Estimated by a model fitted to DFT

## TaN(10-10) [P-62m]/ZnO(11-20) junction
ML-r2SCAN+rVV10 results
remark: this method failed a lab check: work of separation
interfacial work of separation: 2.63 J/m2